Estimated by a model fitted to DFT

- cubic MgAu(111) covered by anti-ThCr2Si2-type Gd2BiO2(001): estimated r2SCAN+rVV10 work of separation W_sep 2 J/m²
- orthorhombic RuGa2(001) covered by hexagonal Co(10-10): estimated r2SCAN+rVV10 (remark: this method failed a lab check: work of separation) work of separation W_sep 3.7 J/m²
- MoSi2-type OsAl2(110) covered by CuAu-I-type MnPt(101): estimated r2SCAN+rVV10 (remark: this method failed a lab check: work of separation) work of separation W_sep 3.7 J/m²
- hexagonal ZrB2(0001) covered by hexagonal LaCu2(10-10): estimated r2SCAN+rVV10 work of separation W_sep 4.6 J/m²
- NiAl(110)/Zr-terminated CaZrO3(010) (orthorhombic perovskite structure) stack: estimated r2SCAN+rVV10 (remark: this method failed a lab check: a work of adhesion's change between two substrates) work of separation W_sep 1.3 J/m²
- I4/mcm CoSn2(110) on P4/mmm TaRu(101): estimated r2SCAN+rVV10 work of separation W_sep 3.2 J/m²
- Hf(0001) on WSi2(101) (molybdenum disilicide structure): estimated r2SCAN+rVV10 (remark: this method has passed no lab check, and failed one on pairs that react) work of separation W_sep 4.2 J/m²
- face-centered cubic Pt(111) covered by B2 TbZn(110): estimated r2SCAN+rVV10 work of separation W_sep 4.5 J/m²
- tetragonal Nb3B2(110) covered by hexagonal La(0001): estimated r2SCAN+rVV10 work of separation W_sep 3.3 J/m²
- P4/mmm CoPt(001) on P63/mmc ScTe(10-10): estimated r2SCAN+rVV10 work of separation W_sep 1.7 J/m²
- tetragonal Hf2Si(001) covered by B1 LaBi(100): estimated r2SCAN+rVV10 work of separation W_sep 2.2 J/m²
- tetragonal PrOBr(001) covered by γ-Ni(111): estimated r2SCAN+rVV10 (remark: this method failed a lab check: work of separation) work of separation W_sep 0.5 J/m²
- cubic Ge(111) covered by B2 NdZn(111): estimated r2SCAN+rVV10 (remark: this method failed a lab check: work of separation) work of separation W_sep 2.3 J/m²
- cubic C(111) covered by monoclinic In2Ge2O7(010): estimated r2SCAN+rVV10 work of separation W_sep 1.1 J/m²
- P21/c LaTaO4(001) on I-42d CuInS2(110): estimated r2SCAN+rVV10 work of separation W_sep 0.9 J/m²
- calcium ferrite-type SrIn2O4(001) covered by face-centered cubic Rh(100): estimated r2SCAN+rVV10 (remark: this method failed a lab check: work of separation) work of separation W_sep 2 J/m²
- hexagonal BeO(11-20) covered by hexagonal GaS(0001): estimated r2SCAN+rVV10 work of separation W_sep 0.3 J/m²
- Immm Nb3B4(001) on P-3m1 CaMg2Sb2(0001): estimated r2SCAN+rVV10 (remark: this method failed a lab check: work of separation) work of separation W_sep 1.9 J/m²
- P4/nmm InBi(001) on I4/mcm CuAl2(101): estimated r2SCAN+rVV10 work of separation W_sep 0.8 J/m²
- C2/m TaAs2(10-1) on C2/c Lu2SiO5(20-1): estimated r2SCAN+rVV10 (remark: this method failed a lab check: work of separation) work of separation W_sep 0.9 J/m²
- chalcopyrite CuAlTe2(001) covered by tetragonal Ni3P(110): estimated r2SCAN+rVV10 (remark: this method failed a lab check: work of separation) work of separation W_sep 0.6 J/m²
- antifluorite Ir2P(100) covered by orthorhombic Ir2Si(001): estimated r2SCAN+rVV10 work of separation W_sep 4.5 J/m²
- anti-ThCr2Si2-type Gd2BiO2(103) covered by tetragonal Mo2N(100): estimated r2SCAN+rVV10 work of separation W_sep 2.1 J/m²
- Cmcm ScGe2(010) on P6/mmm LaGa2(10-12): estimated r2SCAN+rVV10 work of separation W_sep 2.2 J/m²
- Cu(111)/NbSi2(0001) (C40 structure) stack: estimated r2SCAN+rVV10 (remark: this method has passed no lab check, and failed one on pairs that react) work of separation W_sep 3.3 J/m²
- Co2Si-type Ni2Ge(100) covered by hexagonal NbAu2(11-20): estimated r2SCAN+rVV10 work of separation W_sep 3.1 J/m²
- CoAl(110)/Al2O3(100) (β-gallia structure) stack: estimated r2SCAN+rVV10 (remark: this method failed a lab check: a work of adhesion's change between two substrates) work of separation W_sep 0.5 J/m²
- P-62m Pd2Ge(10-10) on I4/m Nb4N5(001): estimated r2SCAN+rVV10 work of separation W_sep 2.1 J/m²
- P63/mmc La(0001) on Pm-3m PrB6(111): estimated r2SCAN+rVV10 work of separation W_sep 2.2 J/m²
- rock-salt NbN(100) covered by monoclinic ZrTe3(001): estimated r2SCAN+rVV10 work of separation W_sep 1 J/m²
- α-BaCu2Se2(100) covered by cubic CoAl(100): estimated r2SCAN+rVV10 (remark: this method failed a lab check: work of separation) work of separation W_sep 3.4 J/m²
- full-Heusler Co2MnSn(110) covered by orthorhombic MoP2(010): estimated r2SCAN+rVV10 work of separation W_sep 2.4 J/m²